Within ML-r2SCAN, a dilute Si solute in Cu (Fm-3m) is found to have an E_sol relative to the pure solute element of -0.2 eV. Within an ML model of a dielectric-dependent hybrid with spin–orbit coupling, the SrHfO3/BaSnO3 interface, pseudomorphic on YScO3(001) (remark: this method failed a lab check) is found to have a conduction band discontinuity ΔE_c (positive if higher in BaSnO3) of -3.0 eV.